Values estimated by a neural network.

Formula  Space group  Theory  Remark  Result
MnMgSr<sub>4</sub>C<sub>2</sub>N<sub>2</sub>  #139  ML-r²SCAN+rVV10  -  formation energy per atom -0.45 eV per atom
ZnO (10-10) on Cu<sub>2</sub>ZnSnS<sub>4</sub> (001), lattice match 2  -  ML-r²SCAN+rVV10 with HSE06 band edges  -  valence band offset ΔE<sub>v</sub> (positive if lower in the substrate) -1.42 eV
Ti<sub>12</sub>H<sub>22</sub>N<sub>6</sub>O<sub>10</sub>  #15  ML-DFT-HSE06  -  predicted VBM–CBM gap 1.06 eV
interface between Mo<sub>3</sub>Si and 4H-SiC (0001)  -  ML-r²SCAN with HSE06 band edges  this method failed a lab check  n-type SBH 1.18 eV